Calculated results with some random noise added

approximate DFT-r2SCAN predicts that S hopping between interstitial positions in 3C-SiC (q = 0) (remark: r2SCAN's barrier changed by +0.32 eV from the smaller supercell to the larger, so it may not be converged in the cell's size) has a migration barrier (in all three dimensions) of 0.96 eV.

approximate DFT-HSE06 predicts that the O self-interstitial neighboring a F-for-O substitution in monoclinic Ga2O3 (remark: the host may rearrange around F_O–O_i(+1)) has a binding energy (positive if they attract) (F_O(+1) + O_i(0) → F_O–O_i(+1)) of -0.14 eV.

approximate DFT-HSE06 gives Pt hopping between interstitial positions in ordered zinc-blende SiGe (q = 0) a migration barrier (in all three dimensions) of 0.62 eV.

approximate DFT-r2SCAN predicts that Al migration by the interstitial mechanism in Sc2O3 (Ia-3) (bixbyite, charge +3) has a migration barrier (in all three dimensions) of 1.56 eV.

approximate DFT-r2SCAN gives N hopping between interstitial positions in MgO (q = -1) a migration barrier (in all three dimensions) of 1.08 eV.

approximate DFT-HSE06 gives a N-for-O substitution neighboring a F-for-O substitution in o-HfO2 (Pca2_1) a binding energy (positive if they attract) (F_O(+1) + N_O(+3) → F_O–N_O(+4)) of -0.65 eV.

approximate DFT-HSE06 gives the O vacancy neighboring a Fe-for-Ti substitution in tetragonal SrTiO3 (remark: sensitive to the host's soft mode; the perfect host can distort, which the reference lacks) a transition level below conduction band (+1/0) of 0.55 eV.

approximate DFT-HSE06 predicts that Bi on Si's site next to C on Si's site in diamond cubic Si (Fd-3m) has a binding energy (positive if they attract) (between neutral defects) of 0.5 eV.

approximate DFT-HSE06 predicts that Ga hopping between interstitial positions in rutile TiO2 (q = +3) has a migration barrier (along [0 0 1]) of 0 eV.

approximate DFT-HSE06 predicts that C on O's site next to Hf on Al's site in alpha-Al2O3 (R-3c) has a transition level below conduction band (+3/+2) of 5.79 eV.

approximate DFT-HSE06 gives Ge on In's site next to interstitial F in bixbyite In2O3 (Ia-3) (remark: Ge_In–F_i can rearrange into a lower defect; F_i can rearrange into a lower defect) a binding energy (positive if they attract) (Ge_In(+1) + F_i(-1) → Ge_In–F_i(0)) of 0.7 eV.

approximate DFT-HSE06 predicts that an O-for-N substitution neighboring a C-for-B substitution in cubic BN has a binding energy (positive if they attract) (C_B(0) + O_N(+1) → C_B–O_N(+1)) of 1.49 eV.